Estimates, from a fitted model

ML-estimated formation enthalpy [eV/at.]
IrTiO4 is -2.03
Cd7S4Se3 is -0.76
BaBiS3 is -1.18
ZrN0.2338O0.7013 is -2.65
monoclinic I2O7 (No. 15) is -0.15
Mn0.0388Pt0.9312S2 is -0.38
K2CdBr4 is -1.66
Cs3Sb11 is -0.24
Na2S5Sn2 is -0.82
NaGe2 is -0.13
Mg3Al2P2H18O20 is -1.84
rhombohedral COTe (No. 160) is -0.24
CoH2SeO5 is -1.05
MnNi2O4 is -1.59
Cr3As is -0.25
Ge(SO3)2 is -1.43
RbSc3F10 is -4.11
potassium tetrabromoaluminate is -1.67
cubic Mg0.72Co2.28O4 (No. 227) is -1.71
Tl4CuI6 is -0.55
cubic YbAl (No. 225) is -0.42
As2Sn2O7 is -1.63
SbOBr (Pnma) is -1.12
CrGe2 is -0.04